Values estimated by a neural network for real and hypothetical materials.

[ML-r²SCAN+rVV10] monoclinic KBiAs2S7 (P2_1/c), (110) surface plane, from the bulk band edges: ionization potential = 6.02 eV
[ML-r²SCAN] a-HfO2 covered by Sb3Si (remark: a learned potential made the glass): work of separation W_sep without relaxation = 0.46 J/m^2
[ML-r²SCAN] rhombohedral YCrPd4Sn2 (R-3m): estimated band-gap energy = 0.00 eV
[an ML model of a learned potential] amorphous Ge32Ga12Te56: density (d) = 5.31 g/cc